Properties predicted by machine learning (not simulated directly)

Q: What does ML-r2SCAN with HSE06 band edges give for substitutional N on the O site in BaSi4O9 (space group P-6c2, #188) (remark: further charges may be stable)?
A: The acceptor level (0/-) above Ev is 2.16 eV.

Task: estimate the ML-r2SCAN with HSE06 band edges result for substitutional K on the Ba site in 1:2 ordered perovskite barium magnesium tantalate (remark: further charges may be stable).
Answer: acceptor level (0/-) above Ev 0.71 eV

Q: What does ML-r2SCAN with HSE06 band edges give for substitutional Mn on the Al site in silver aluminum selenide (space group I-42d, #122) (remark: further charges may be stable)?
A: The acceptor level (0/-) above Ev is 0.78 eV.

Task: estimate the ML-r2SCAN with HSE06 band edges result for Sb on Cd's site in AgCuCdSiSe4 (space group I-4) (remark: further charges may be stable).
Answer: acceptor level (0/-) above Ev 1.31 eV

Q: What does ML-r2SCAN with HSE06 band edges give for Al on Zr's site in K2ZrSi3O9 (space group P63/m) (remark: further charges may be stable)?
A: The acceptor level (0/-) above Ev is 2.11 eV.

Q: What does ML-DD-RSH-CAM give for a Ca-on-Ti antisite in calcium titanate (space group I4_1/a, #88) (remark: further charges may be stable)?
A: The acceptor level (0/-) above Ev is 1.78 eV.

Task: estimate the ML-r2SCAN+rVV10 with HSE06 band edges result for a Sb vacancy in MgSnSbP (space group Cc, #9) (remark: further charges may be stable).
Answer: acceptor level (0/-) above Ev 0.55 eV

Task: estimate the ML-HSE06 result for substitutional Ba on the Cs site in cesium hydroxide (space group Pnma, #62) (remark: further charges may be stable).
Answer: acceptor level (0/-) above Ev 5.48 eV

Task: estimate the ML-HSE06 result for substitutional Cr on the vanadium site in lanthanum vanadate (space group P2_1/c, #14) (remark: further charges may be stable).
Answer: acceptor level (0/-) above Ev 3.17 eV

Task: estimate the ML-HSE06 result for the O self-interstitial in Bi12SnO20 (space group I23, #197) (remark: further charges may be stable).
Answer: acceptor level (0/-) above Ev 1.46 eV

Task: estimate the ML-DD-RSH-CAM result for a Ca-on-Ga antisite in Ca2LiGaS4 (space group Fmm2, #42) (remark: further charges may be stable).
Answer: acceptor level (0/-) above Ev 1.15 eV

Q: What does ML-r2SCAN+rVV10 with HSE06 band edges give for S on Ga's site in BiGaS3 (space group P21/m) (remark: further charges may be stable)?
A: The acceptor level (0/-) above Ev is 0.85 eV.